Machine-learning estimates for real and hypothetical materials

Within ML-DFT-r2SCAN, Sc17HfB36 in R-3m is found to have an elastic shear modulus of 210 GPa.
Ti in the Pd matrix (T = 700 K) was studied in ML-DFT-r2SCAN, where its grain boundary segregation free energy equals 0.0 eV.